Task: estimate the ML-DFT (r2SCAN) result for the (102) surface of Ba2Ag3Sn in Fmmm.
Answer: r²SCAN adsorption energy of Cl -2.5 eV

Task: estimate the ML-HSEsol result for La8GeSi7Sb16 in I-4.
Answer: ΔHf -0.7 eV/atom

Q: What does ML-DFT (r2SCAN) give for Mg2ScTaN4 in P2/m?
A: The mh is 0.7 m_e.

Task: estimate the ML-r²SCAN+rVV10 result for PdSi3Sb in Cm.
Answer: ΔHf -0.1 eV/atom